Approximate values: calculated results with some random noise added.

Note on tellurium at the arsenic position neighboring tellurium at the arsenic position (Te(As)–Te(As)) in zinc-blende aluminium arsenide: minimum energy found with respect to the nearest pair for charge +2 and defect–defect distance 5.68 Å with approximate r2SCAN meta-GGA is 0.1 eV.
Based on approximate r2SCAN meta-GGA, the minimum energy found with respect to the nearest pair for charge +2 and defect–defect distance 3.92 Å for fluorine at the oxygen position neighboring tin at the gallium position (F(O)–Sn(Ga)) in indium gallium zinc oxide (#10, long-range-ordered alloy) is estimated at -0.28 eV.
Note on zinc at the aluminum position neighboring an oxygen monovacancy (Zn(Al)–V(O)) in alpha-aluminum(III) oxide: minimum energy found with respect to the nearest pair for charge +1 and defect–defect distance 4.33 Å with approximate r2SCAN meta-GGA is 0.52 eV.
Using approximate r2SCAN meta-GGA, we find that the minimum energy found with respect to the nearest pair for charge -1 and defect–defect distance 4.83 Å for F on O's site next to Zn on Sn's site in rutile SnO2 (P42/mnm) is about 0.7 eV.
According to approximate r2SCAN meta-GGA, the minimum energy found with respect to the nearest pair for charge +1 and defect–defect distance 5.45 Å for nitrogen at the phosphorus position neighboring tellurium at the phosphorus position (N(P)–Te(P)) in zinc-blende gallium monophosphide equals about 0.07 eV.
The short answer is that the approximate r2SCAN meta-GGA minimum energy found with respect to the nearest pair for charge -1 and defect–defect distance 5.67 Å for indium at the gallium position neighboring zinc at the gallium position (In(Ga)–Zn(Ga)) in zinc-blende gallium monoarsenide is 0.07 eV.
According to approximate r2SCAN meta-GGA, the minimum energy found with respect to the nearest pair for charge 0 and defect–defect distance 3.43 Å for fluorine at the oxygen position neighboring magnesium at the aluminum position (F(O)–Mg(Al)) in alpha-aluminum(III) oxide (#167) equals about 0.8 eV.
According to approximate r2SCAN meta-GGA, the minimum energy found with respect to the nearest pair for charge -1 and defect–defect distance 3.61 Å for F on O's site next to Mg on Zr's site in monoclinic ZrO2 (P21/c) equals 0.70 eV.
For chlorine at the oxygen position neighboring zirconium at the aluminum position (Cl(O)–Zr(Al)) in sapphire (aluminum(III) oxide), approximate r2SCAN meta-GGA gives the minimum energy found with respect to the nearest pair for charge +2 and defect–defect distance 3.56 Å as -0.02 eV.
Note on F on O's site next to Zr on Hf's site in HfO2 (Pca21): minimum energy found with respect to the nearest pair for charge +1 and defect–defect distance 4.8 Å with approximate r2SCAN meta-GGA is about -0.15 eV.
The value we adopt for the approximate r2SCAN meta-GGA minimum energy found with respect to the nearest pair for charge +3 and defect–defect distance 4.2 Å of zirconium at the scandium position neighboring an oxygen monovacancy (Zr(Sc)–V(O)) in C-type scandium sesquioxide is about -0.35 eV.
If approximate r2SCAN meta-GGA is used for carbon on the silicon site neighboring nitrogen at the carbon position (C(Si)–N(C)) in 4H-carborundum, the resulting minimum energy found with respect to the nearest pair for charge +1 and defect–defect distance 3.61 Å is about 0.0 eV.
Method: approximate r2SCAN meta-GGA; property: minimum energy found with respect to the nearest pair for charge 0 and defect–defect distance 3.64 Å; structure: sulfur at the nitrogen position neighboring zinc at the aluminum position (S(N)–Zn(Al)) in w-aluminium nitride; value: 0.7 eV.
The approximate r2SCAN meta-GGA minimum energy found with respect to the nearest pair for charge 0 and defect–defect distance 4.37 Å for C on N's site next to S on N's site in wurtzite AlN (P63mc) is about 0.32 eV.
